Estimated by a model fitted to DFT

- C (space group #227), Ga<sub>C</sub>–Mg<sub>C</sub> complex: ML-estimated hybrid DFT (HSE06) binding energy (positive if they attract) (Fermi level at the conduction band's bottom) -1.68 eV
- c-In<sub>2</sub>O<sub>3</sub>, Be<sub>In</sub>–F<sub>i</sub> complex: ML-predicted hybrid DFT (HSE06) binding energy (positive if they attract) (Fermi level at mid-gap) 0.5 eV
- GaN, Hf<sub>Ga</sub>–O<sub>N</sub> complex: estimated hybrid DFT (HSE06) binding energy (positive if they attract) (Hf_Ga(+1) + O_N(+1) + 2 e⁻ → Hf_Ga–O_N(0)) -0.25 eV
- β-Ga2O3 (space group C2/m), Al on Ga's site next to Si on O's site: ML-predicted hybrid DFT (HSE06) binding energy (positive if they attract) (Al_Ga(0) + Si_O(-2) → Al_Ga–Si_O(-2)) -0.27 eV
- Si, V<sub>Si</sub>–Mn<sub>i</sub> complex: ML-hybrid DFT (HSE06) binding energy (positive if they attract) (v_Si(-1) + Mn_i(0) → v_Si–Mn_i(-1)) 2.93 eV
- zircon-type ZrSiO<sub>4</sub>, C<sub>O</sub>–In<sub>Zr</sub> complex: surrogate hybrid DFT (HSE06) binding energy (positive if they attract) (C_O(+6) + In_Zr(-1) → C_O–In_Zr(+5)) 2.31 eV
- Cu2O (space group Pn-3m), Hf on Cu's site next to N on O's site: surrogate hybrid DFT (HSE06) binding energy (positive if they attract) (Hf_Cu(+1) + N_O(0) → Hf_Cu–N_O(+1)) 0.47 eV
- sinoite (Si<sub>2</sub>N<sub>2</sub>O), Ta<sub>Si</sub>–Ti<sub>Si</sub> complex: ML-predicted hybrid DFT (HSE06) binding energy (positive if they attract) (Ta_Si(+1) + Ti_Si(0) → Ta_Si–Ti_Si(+1)) 0.31 eV